Estimates, from a fitted model

# ML-estimated static dielectric constant; ML-estimated thermal conductivity κ [W/(m K)]; ML-estimated modulus of rigidity [GPa]; ML-estimated maximum zone-centre phonon frequency [cm^-1]
V₄SiO₈, 12.4 4.33 78 888
LaRuTaO₆, 27.8 2.89 52 807
CsNd₂Ag₃S₅, 14.8 0.62 24 305
Co₄NiO₆, 11.7 7.4 69 644
Sr₂IF₃, 8.6 2.06 22 336
Ba₂Hf(TiO₄)₂, 74 1.61 64 809
Sr₂EuTaO₆, 28.7 2.79 67 779
GdTiTaS₆, 39.9 1.66 30 401
CeAlOS₂, 18.8 1.95 45 609
Pr₂CaSi₂O₈, 12.7 1.77 58 954
CsBi(CrO₄)₂, 16.5 1.22 15 937
CrHgCa2O6, 10.7 2.11 25 872
AlSr₂PO₆, 13.8 5.5 110 934
V2Zn13Ge3Cl12O18, 7.1 1.73 21 883
Bi₀.₄Y₀.₆VO₄, 22.2 2.40 43 895
NaZnVSe₄, 9.4 1.19 9 366